Neural-network predictions for possibly hypothetical materials (not calculations).

Calculations on Cs7Zn7GeAs11Se29 in P21/c with ML-r2SCAN+SOC yield a spin-splitting parameter α of the valence band of 0.0000 eV Å.
Calculations on SnSi₂O₆ in No. 162 with ML-r2SCAN+SOC yield a spin-splitting parameter α of the valence band of 0.0000 eV Å.
With ML-r2SCAN+SOC, we obtain for Na2Sr2Zr3U2N10 in P1 a spin-splitting parameter α of the valence band of 0.1267 eV Å.
With ML-r2SCAN+SOC, we obtain for C₇H₉Br₄NTi in No. 2 a spin-splitting parameter α of the valence band of 0.0000 eV Å.